A fitted model's guesses for materials that may not exist (not first-principles results)

Pd4Sc3Cu2 [C2/m, No. 12] / ML-r2SCAN meta-GGA / bulk resistivity × electron mean free path: 15 ×10⁻¹⁶ Ω m²
Ti2LiCu [P4/mmm] / ML-r2SCAN meta-GGA / bulk resistivity × electron mean free path: 14 ×10⁻¹⁶ Ω m²
GaAl5 [P4/mmm, No. 123] / ML-r2SCAN meta-GGA / bulk resistivity × electron mean free path: 6.2 ×10⁻¹⁶ Ω m²
Zr3V4AgAu4N2 [I4/mmm, No. 139] / ML-r2SCAN meta-GGA / bulk resistivity × electron mean free path: 28 ×10⁻¹⁶ Ω m²
austenitic Ni2FeGa / ML-r2SCAN meta-GGA / bulk resistivity × electron mean free path: 7 ×10⁻¹⁶ Ω m²
Ti2WGe2 [P4/mbm, No. 127] / ML-r2SCAN meta-GGA / bulk resistivity × electron mean free path: 29 ×10⁻¹⁶ Ω m²
lithium indium telluride [R-3m, No. 166] / ML-r2SCAN meta-GGA / bulk resistivity × electron mean free path: 53 ×10⁻¹⁶ Ω m²
Ho3SiB7 [Cmcm, No. 63] / ML-r2SCAN meta-GGA / bulk resistivity × electron mean free path: 28 ×10⁻¹⁶ Ω m²
Ti2ZnGa15Ge11 [C2/c, No. 15] / ML-r2SCAN meta-GGA / bulk resistivity × electron mean free path: 39 ×10⁻¹⁶ Ω m²
TiAl2 [Pnnm] / ML-r2SCAN meta-GGA / bulk resistivity × electron mean free path: 23 ×10⁻¹⁶ Ω m²
La2Y2Si3 [I213] / ML-r2SCAN meta-GGA / bulk resistivity × electron mean free path: 276 ×10⁻¹⁶ Ω m²
Cu2Pd3Pt [Cmcm, No. 63] / ML-r2SCAN meta-GGA / bulk resistivity × electron mean free path: 10 ×10⁻¹⁶ Ω m²